Approximate values from a learned model for real and hypothetical materials (not calculations)

With ML-r2SCAN, we obtain for K₃WO₄Cl [P4/nmm] a vibrational free energy (600 K) of -132 meV/atom.
With ML-r2SCAN, we obtain for CrZn4 [I4/m] a vibrational free energy (600 K) of -173 meV/atom.
With ML-r2SCAN, we obtain for hafnium(IV) selenite (Hf(SeO₃)₂) [P2₁/c] a vibrational free energy (600 K) of -67 meV/atom.
With ML-r2SCAN, we obtain for Ca9Ho12Sc2MoO33 [R-3m] a vibrational free energy (600 K) of -66 meV/atom.
Calculations on TiFeCuSe₃ [P1̄] with ML-r2SCAN yield a vibrational free energy (600 K) of -165 meV/atom.
Calculations on Ta3V3Ga4O21 [Pbcn] with ML-r2SCAN yield a vibrational free energy (600 K) of -30 meV/atom.
With ML-r2SCAN, we obtain for KErBeF₆ [P2₁/m] a vibrational free energy (600 K) of -80 meV/atom.
Calculations on LaGd2BO6 [Cc] with ML-r²SCAN+U yield a vibrational free energy (600 K) of -49 meV/atom.
Calculations on Tl₂CoF₄ [I4/mmm] with ML-r²SCAN+U yield a vibrational free energy (600 K) of -178 meV/atom.
Calculations on AgZnPSe₄ [P4₃] with ML-r2SCAN yield a vibrational free energy (600 K) of -183 meV/atom.
With ML-r2SCAN, we obtain for FeCo₂O₂(AsO₄) [Pnma] a vibrational free energy (600 K) of -38 meV/atom.
Calculations on Cu2CdB2O6 [P21/c] with ML-r2SCAN yield a vibrational free energy (600 K) of -18 meV/atom.